Crystal & Space group & System & Method & Remark & Result \\
\hline
In0.625Ga0.375P/Hg0.375Mg0.625S0.9375Se0.0625 on InP(001) & - & - & ML-HSE06 with spin–orbit coupling & this method failed a lab check & CBO (second layer − the first layer) -0.16 eV \\
Li3Ga5O8(OH)2 & P4_12_12 & - & ML-r2SCAN & - & mean κ_lat at room temperature with no phonon–isotope scattering (r2SCAN phonon BTE) 5.5 W/m-K \\
Fr2Cr2Mo3WO16 & P-3m1 & Fr migration by the vacancy mechanism, charge: 3, path: the easiest & ML-r2SCAN on a learned potential's paths & - & diffusion barrier 1.42 eV \\
zinc metasilicate & R3c & - & ML-r2SCAN & - & predicted E_gap 4.26 eV \\
Er3PS2 (103) surface & Immm & - & an ML model of the study of adsorption in HSE06 (starting from r2SCAN's structures) & - & E_ad of H using HSE06 0.14 eV \\
Pt2Ga3 on AlN(10-10) & - & - & ML-r2SCAN & - & specific interface energy γ_i 1.86 J m⁻² \\
Na2Mg(NH2)4 & P-1 & (010) surface & ML-r2SCAN+rVV10 & - & E_vac − E_VBM 4.19 eV \\
Ba4Y2Fe6O15 & Fmm2 & - & ML-HSE06 & - & predicted E_gap 1.40 eV \\
Mn3Te2Se & P-3m1 & - & ML-r2SCAN+rVV10 & - & predicted E_gap 0.58 eV \\
Sr2(GeN2)I2 & C2/m & - & ML-r2SCAN & - & CBM effective mass 0.44 mₑ \\
Al16Ga3Te6P15 & Cc & Al_Ga + Ga_Al antisite pair, charge: 0 & ML-r2SCAN & - & defect formation energy E_form of a closely spaced antisite pair -0.10 eV \\
Nd(HSeO3)(SeO3) & Cmc21 & - & ML-r2SCAN and r2SCAN+rVV10 & - & ε(0) 7.7 \\
Fe(110) in contact with Al-terminated 312 MAX-type Ti3AlC2(0001) & - & - & ML-r2SCAN+rVV10 & this method failed a lab check & reversible work per unit area to separate the interface into two free surfaces 3.89 J m⁻² \\
Ba15Sr5Si8Sb4 & P3m1 & - & ML-r2SCAN & - & rigidity modulus 16.1 GPa \\
amorphous Si41Zr37Ta22 oxynitride with 51% N & - & - & ML-r2SCAN+rVV10 & a learned potential made the glass & formation energy per atom -2.21 eV atom⁻¹ \\
Ba6La2Al5Ta3O24 & R-3m & - & ML-r2SCAN & - & effective mass of holes 2.85 mₑ \\
In in Pd at 400 K & - & - & ML-r2SCAN & - & ΔG_seg (bulk → GB) -0.13 eV \\
CsBa5U3Sn3O18 & P3 & - & ML-r2SCAN & - & formation energy from the elements -2.90 eV atom⁻¹ \\
NaPdAuGa2 & Fd-3m & - & ML-r2SCAN & - & predicted E_gap 0.00 eV \\
Ce4Hg4Ir5O22 & Pmmn & - & ML-r2SCAN & - & formation energy from the elements -1.71 eV atom⁻¹ \\
TiO2(112) (I4_1/amd) deposited on cubic C(111) & - & - & ML-r2SCAN+rVV10 with HSE06 band edges & - & VBO (film − the substrate) -1.45 eV \\
LuNbO3 & Pbca & - & ML-r2SCAN & - & predicted E_gap 1.73 eV \\
YZn2SbMo4Rh3 & Amm2 & - & ML-r2SCAN & - & plasma energy ħω_p 2.58 eV \\
amorphous Co39B56P5 & - & - & ML-r2SCAN & a learned potential made the glass & density ρ 6.56 g/cm3 \\